Approximate values from a learned model for possibly hypothetical materials.

| crystal | space group | theory | result |
|---|---|---|---|
| orthorhombic YF$_{3}$(010) deposited on orthorhombic CaBr$_{2}$(110) | - | ML-r²SCAN+rVV10 with HSE06 band edges | band offset VBM(YF$_{3}$) − VBM(CaBr$_{2}$) -3.42 eV |
| Fe$_{6}$Mo$_{3}$Pd$_{2}$PtN$_{3}$ | P1 | ML-hybrid DFT (HSE06) | predicted band gap E$_{g}$ 0.00 eV |